Surrogate-model predictions for real and hypothetical materials

1. nickel(111) contact to 1L-α-In2Se3 (tetrahedral indium down): ML-r²SCAN+rVV10 unrelaxed interfacial cleavage energy 1.3 J/m²
2. monolayer WSi2N4 on Ru(10-10): ML-r²SCAN+rVV10 unrelaxed interfacial cleavage energy 0.6 J/m²
3. Cu3Au(111) contact to 1L-WSSe (Se side down): ML-r²SCAN+rVV10 unrelaxed interfacial cleavage energy 0.6 J/m²
4. monolayer α-In2Se3 (octahedral In down) on Cd(0001): ML-r²SCAN+rVV10 unrelaxed interfacial cleavage energy 0.6 J/m²
5. tantalum diselenide contact to 1L-phosphorene: ML-r²SCAN+rVV10 unrelaxed interfacial cleavage energy 0.3 J/m²
6. hafnium(0001) contact to 1L-SnO: ML-r²SCAN+rVV10 unrelaxed interfacial cleavage energy 1.6 J/m²
7. monolayer PdSe2 on In(101): ML-r²SCAN+rVV10 unrelaxed interfacial cleavage energy 0.6 J/m²
8. monolayer WSi2N4 on NbSe2: ML-r²SCAN+rVV10 unrelaxed interfacial cleavage energy 0.3 J/m²
9. monolayer ZrNCl on Td-WTe2: ML-r²SCAN+rVV10 unrelaxed interfacial cleavage energy 0.2 J/m²
10. cadmium(10-10) contact to 1L-MoS2: ML-r²SCAN+rVV10 unrelaxed interfacial cleavage energy 0.4 J/m²
11. palladium(110) contact to 1L-ZrS3: ML-r²SCAN+rVV10 unrelaxed interfacial cleavage energy 2.2 J/m²
12. iron(100) contact to 1L-BiOI: ML-r²SCAN+rVV10 unrelaxed interfacial cleavage energy 0.7 J/m²
13. hafnium nitride (100) contact to 1L-WSSe (S side down): ML-r²SCAN+rVV10 unrelaxed interfacial cleavage energy 1.4 J/m²
14. nickel disilicide (110) contact to 1L-Bi2Se3: ML-r²SCAN+rVV10 unrelaxed interfacial cleavage energy 0.4 J/m²
15. rhodium ditelluride contact to 1L-MoSe2: ML-r²SCAN+rVV10 unrelaxed interfacial cleavage energy 0.3 J/m²
16. magnesium(0001) contact to 1L-antimonene: ML-r²SCAN+rVV10 unrelaxed interfacial cleavage energy 0.5 J/m²
17. ruthenium(10-11) contact to 1L-Sb2Te3: ML-r²SCAN+rVV10 unrelaxed interfacial cleavage energy 3.0 J/m²
18. zirconium nitride (100) contact to 1L-Sb2Te3: ML-r²SCAN+rVV10 unrelaxed interfacial cleavage energy 1.3 J/m²
19. nickel(111) contact to 1L-SnS: ML-r²SCAN+rVV10 unrelaxed interfacial cleavage energy 1.7 J/m²
20. PdBi2 contact to 1L-BiOI: ML-r²SCAN+rVV10 unrelaxed interfacial cleavage energy 0.3 J/m²
21. monolayer HfSe2 on VTe2: ML-r²SCAN+rVV10 unrelaxed interfacial cleavage energy 0.3 J/m²
22. monolayer ZrSe3 on W(100): ML-r²SCAN+rVV10 unrelaxed interfacial cleavage energy 4.5 J/m²
23. monolayer BiOI on Pt(110): ML-r²SCAN+rVV10 unrelaxed interfacial cleavage energy 0.9 J/m²
24. monolayer MoS2 on AuAl2(111): ML-r²SCAN+rVV10 unrelaxed interfacial cleavage energy 0.7 J/m²
25. monolayer WSi2N4 on IrO2(110): ML-r²SCAN+rVV10 unrelaxed interfacial cleavage energy 0.5 J/m²
26. monolayer BiOI on RhTe2: ML-r²SCAN+rVV10 unrelaxed interfacial cleavage energy 0.2 J/m²
27. monolayer BiOI on Sn(101): ML-r²SCAN+rVV10 unrelaxed interfacial cleavage energy 0.3 J/m²
28. gold(110) contact to 1L-HfS2: ML-r²SCAN+rVV10 unrelaxed interfacial cleavage energy 0.7 J/m²
29. monolayer ZrS2 on WSi2(110): ML-r²SCAN+rVV10 unrelaxed interfacial cleavage energy 1.0 J/m²
30. palladium ditelluride contact to 1L-InSe: ML-r²SCAN+rVV10 unrelaxed interfacial cleavage energy 0.3 J/m²
31. nickel(110) contact to 1L-BiOCl: ML-r²SCAN+rVV10 unrelaxed interfacial cleavage energy 0.8 J/m²